We used a machine-learned model to estimate what the named method would give for every value below; these are not calculations or measurements. Some random noise has been added.

For a system consisting of monolayer WSe$_{2}$ containing Ta substituting for W and substitutional Sr on the W site as nearest neighbours, the surrogate HSE neutral-state binding energy is about 0.6 eV.
Surrogate HSE predicts the overall binding energy for a vacant site bordered by three P and one Zn in substitutional positions in Ge (remark: all defects neutral) to be 5.56 eV.
Density functional theory with surrogate HSE puts the Eb (neutral pair from neutral constituents, isolated defects minus complex) for Ru on Zr's site next to interstitial vanadium in ZrSiO4 (I41/amd) at about 7.79 eV.
Entry for Na(110) on fluorite-structured SrF$_{2}$(111) with S at 0.33 monolayer coverage trapped beneath the film (remark: not checked against measurements): surrogate r²SCAN work of separation (relaxed, with the impurity staying on whichever surface gives the lower energy) = about 0.56 J/m².
For the binding energy of the complex (> 0 is attractive) for neutral defects for Bi on Si's site next to Li on Si's site in zinc-blende SiGe (F-43m, an ordered alloy), the surrogate HSE value is about 1.4 eV.
With the surrogate HSE functional, the binding energy (neutral defects, energy released on pairing) for S$_\text{As}$-B$_\text{i}$ in cubic BAs (F$\bar{4}$3m, no. 216) works out to 1.4 eV.
Our surrogate HSE estimate of the binding energy (isolated defects minus complex) for neutral defects for a Ca–Cd defect pair (Ca_Si–Cd_Si) in diamond cubic Si is 1.8 eV.
Property: best-site segregation energy; system: interstitial Co sitting between the amorphous Si$_{0.7}$Ge$_{0.3}$O$_{2}$ film and the Si(100) surface (remark: an idealized interface; a learned potential made the glass); surrogate r²SCAN value: about -0.3 eV.
